The numbers that follow are not calculations or measurements: all are machine-learned estimates of what the specified method would give. Some random noise has been added.

According to ML-predicted DFT-HSE06, the pair binding energy (positive = bound) for neutral defects for a vacancy of O next to interstitial Pd in Cu2O (Pn-3m) equals 1.4 eV.
Method: ML-predicted DFT-HSE06; property: Eb (energy released on pairing) for neutral pair from neutral constituents; structure: a defect pair of an O vacancy and substitutional Ba on the Zr site in zircon (ZrSiO4); value: about 7.32 eV.
What does ML-predicted DFT-HSE06 give for the binding energy (drop in energy from two distant neutral defects to one neutral pair) of the first-neighbour pair formed by one tantalum atom adsorbed on the sheet and a single S vacancy in 1L WS2? 2.00 eV.
The ML-predicted DFT-HSE06 complex binding energy (> 0 is attractive) for neutral pair from neutral constituents for a defect pair of yttrium incorporated on the boron sublattice and a cobalt interstitial (Y_{B}–Co_{i}) in c-BN is 1.2 eV.
The ML-predicted DFT-HSE06 functional places the binding energy (positive if they attract) (between neutral defects) for gallium-site chromium paired with a niobium interstitial in zinc-blende gallium phosphide (#216) at 2.16 eV.
Turning to the (Sb_Cu + W_Cu) complex in cuprite (Cu2O), the ML-predicted DFT-HSE06 pairing energy for neutral defects (energy released on pairing) amounts to about 1.9 eV.
Based on ML-predicted DFT-HSE06, the binding energy E<sub>b</sub> (positive if bound) for neutral pair from neutral constituents for a Mn interstitial paired with a Ru interstitial in baddeleyite (zirconia) is estimated at 0.53 eV.
Turning to Co on Si's site next to interstitial vanadium in 3C-SiC (F-43m), the ML-predicted DFT-HSE06 pair binding energy (neutral defects, energy cost of separating the pair) amounts to about 3.7 eV.
The entry for an As_O-Cd_Al pair in corundum (Al2O3) records the ML-predicted DFT-HSE06 association energy (neutral defects, isolated defects minus complex) as 1.6 eV.
When a complex of a manganese-on-cerium substitution and an aluminum interstitial defect in ceria (CeO2) is treated with ML-predicted DFT-HSE06, the binding energy (positive if they attract) (between neutral defects) is 3.7 eV.
Note on the Se_{O}–Cl_{O} pair in corundum (Al2O3): complex binding energy (neutral pair from neutral constituents, positive if bound) with ML-predicted DFT-HSE06 is 0.1 eV.
ML-predicted DFT-HSE06 binding energy of the complex (positive = bound) for neutral pair from neutral constituents for a Zr–O defect pair (Zr_i–O_i) in monoclinic zirconium oxide: about 5.10 eV.
Next is a complex of tellurium substituting for S and the tungsten adatom at nearest-neighbour separation in 1L MoS2, where ML-predicted DFT-HSE06 puts the association energy (energy released on pairing, with all species neutral) at -1.5 eV.
Property: association energy for neutral defects (isolated defects minus complex); system: the O_N-Si_B associate in boron nitride (BN) (F4̄3m); ML-predicted DFT-HSE06 value: 1.3 eV.
For the F$_\text{O}$–F$_\text{O}$ complex in wurtzite zinc monoxide, the association energy (neutral defects, positive means attraction) at the ML-predicted DFT-HSE06 level of theory is -0.12 eV.
Estimated E$_{b}$ for neutral pair from neutral constituents (positive if bound) for Zr on Ti's site next to interstitial S in rutile TiO2 (P42/mnm) (ML-predicted DFT-HSE06): 0.1 eV.
The binding energy (isolated defects minus complex) for neutral defects for the P$_{\mathrm{S}}$–Fe$_{\mathrm{i}}$ complex in 2H-WS$_2$ (P6$_3$/mmc, No. 194), according to ML-predicted DFT-HSE06, is 1.8 eV.
